Estimates, from a fitted model

Columns: ML-estimated c lattice parameter [Å]; ML-estimated formation enthalpy [eV/at.]; ML-estimated volume per atom [Å³]; ML-estimated bulk modulus [GPa]; ML-estimated elastic modulus [GPa]
hexagonal Rb3Ca3AlP4 [P63mc] | 7.77 -0.95 29 33.1 42.0
tetragonal Ca2NiBr2S2 [I4/mmm] | 17.00 -1.76 24 31.7 45.8
Co3Ga2MoO9 [P63/mmc] | 10.83 -1.80 11.0 143 149
Cu2Zn0.61Co0.39SnS4 [I-4] | 11.04 -0.54 19.9 71 75
tetragonal SmMnO2 [P4/mmm] | 5.95 -2.81 13.6 116 148
tetragonal LaAgTe2 [P-421m] | 6.47 -1.18 30 44.2 56
tetragonal K2BaV4O12 [P4/nbm] | 7.18 -2.57 16.8 34.9 47.7
hexagonal Mg3Gd5Co [P63/mcm] | 6.21 -0.18 27 41.7 54
BaIn2ZnS5 [I4/mcm] | 14.21 -1.22 24 44.8 60
trigonal InWBiO6 [P312] | 6.47 -1.86 13.5 129 144
SrNb4S11 [P6322] | 11.80 -1.20 21 60 69
Gd2NiO4 [I4/mmm] | 11.20 -3.01 12.4 149 180
trigonal CaCu2SeO12 [P-31m] | 9.48 -0.75 15.9 24.1 34.3
tetragonal Yb2B8Ru7 [P42/m] | 5.13 -0.49 11.3 242 266
trigonal Na3CsNi2F8 [P-3m1] | 10.96 -2.72 13.7 49.7 71
tetragonal Fe1.8Co0.9408SiNi0.0192Ir0.24 [I-4] | 6.62 -0.34 11.5 209 221
tetragonal SmV2Cu10 [I4/mmm] | 6.01 -0.02 13.5 128 133
hexagonal SmAgSb [P63/mmc] | 8.03 -0.80 25 66 89
K3Ta3Ge2O13 [P-62m] | 7.09 -2.62 14.2 111 150
CaGa2Sb2 [I4/mmm] | 15.11 -0.52 27 49.9 69
rhombohedral SrIrF6 [R-3] | 9.35 -2.60 14.0 29.9 43.9
hexagonal DyMg2Ag9 [P63/mmc] | 11.30 -0.16 18.4 83 80
tetragonal Dy2Y5Al9 [P4/nmm] | 7.00 -0.53 22 74 112
tetragonal Co0.79Fe0.21Sb2O4F0.49 [P42/mbc] | 7.22 -1.52 15.1 56 57